Estimates, from a fitted model

Columns: ML-estimated band gap E_g [eV]; ML-estimated melting temperature T_m [K]
Ga6C3N2: 1.4 1400
Gd2Te2.97S0.03: 0.74 1700
Sr2ScSb0.94Mo0.06O6: 3.2 2300
BaNa2N2O7: 4.1 790
TmFeMn2O7: 1.2 1700
Cu5.7Tl0.3Hg3As4S12: 1.5 900
Ca10Ge16(Tb2O17)3: 5.0 1700
B0.95Fe0.05N: 4.1 1700
Te1.39B2Se1.61: 2.0 830
RhCl1.17Br1.83 (C2/m, no. 12): 1.6 640
Mg0.68Zn0.32O: 5.4 2200
BaCu2PbSe4: 1.2 1000
Rb3LaO3: 3.6 1200
Na3.84Li0.16PbO4 (P-1, no. 2): 2.4 1100
Sr3W2N6: 1.4 1700
Ba4WN4F2: 2.5 1500
Rb4Na3In3I16: 2.2 620
Ca0.75Ba0.25Al4Se7: 3.4 1400
KHIrOF4: 1.8 660
SmTlS2: 2.0 1600
Zn0.89Cu0.11O: 2.9 1900
NaI0.9F0.1 (Fm-3m, no. 225): 5.6 900
Cs2SnI3.06Cl2.94: 1.9 710
Ba0.25Cu0.75F2: 3.5 1100